# A fitted model's guesses for known or invented materials

According to ML-HSE06, rhombohedral SrTi₂PbO₄ (R3m, No. 160) has a predicted bandgap energy of 0.00 eV. According to ML-HSE06, rhombohedral SRhRu₆ (R3̄, No. 148) has a predicted bandgap energy of 0.00 eV. According to ML-GW (G0W0 from r2SCAN), triclinic K₂InGaW₄O₁₆ (P1̄, No. 2) has a predicted bandgap energy of 5.71 eV. According to ML-HSE06, Li3NbS3O (C2/m) has a predicted bandgap energy of 2.72 eV. According to ML-HSE06, tetragonal Si₂BSeN₂F₁₅ (I4̄m2, No. 119) has a predicted bandgap energy of 6.00 eV. At the ML-HSE06 level, monoclinic Y₂MgSnF₁₀ (C2, No. 5) shows a predicted bandgap energy of 5.60 eV. According to ML-DD-r2SCANH with spin-orbit coupling, orthorhombic Na₃Cd₃H₂I₆ (I2₁2₁2₁, No. 24) has a predicted bandgap energy of 3.83 eV. At the ML-HSE06 level, triclinic Ba₃Ga₆Si₂O₁₆ (P1, No. 1) shows a predicted bandgap energy of 5.18 eV. At the ML-DD-RSH-CAM with spin-orbit coupling level, triclinic CaSb₂O₆ (P1̄, No. 2) shows a predicted bandgap energy of 6.05 eV. At the ML-GW (G0W0 from r2SCAN) level, Cs2RbKI4 (P2/m) shows a predicted bandgap energy of 6.37 eV. According to ML-HSE06, hexagonal Th₂ScTl₃Os₂O₁₂ (P6₃/mmc, No. 194) has a predicted bandgap energy of 1.51 eV. According to ML-HSE06, monoclinic CaYMo₃O₁₃ (Pm, No. 6) has a predicted bandgap energy of 2.14 eV. At the ML-HSEsol level, Mg7Al8GeSb16 (P1) shows a predicted bandgap energy of 1.08 eV. According to ML-HSE06, Na4Nd3MoO8 (R-3m) (remark: 4f levels left out) has a predicted bandgap energy of 3.06 eV. According to ML-HSE06, LaGaRu (R-3m) has a predicted bandgap energy of 0.00 eV. According to ML-HSE06, tetragonal EuPt₂As₂ (P4/nmm, No. 129) has a predicted bandgap energy of 0.00 eV.